Approximate values from a learned model for materials that may not exist (not simulated directly):

ML-DFT-r2SCAN gives Ir in dilute solid solution in elemental tin (I4$_{1}$/amd) a heat of solution from its element of 0.24 eV.

ML-r²SCAN+rVV10 predicts that amorphous As31Te6Se63 (remark: a learned potential made the glass) has a Young's modulus of 14.5 GPa.

ML-r²SCAN+rVV10 gives TiN(001) on WO2(111) (tugarinovite structure) (remark: this method failed a lab check) a work of separation of 1.72 J/m².

ML-RPBE gives a (100) slab of In$_{5}$WTi$_{4}$Sb$_{5}$ (Fmmm) an adsorption energy of OH by RPBE of -0.93 eV.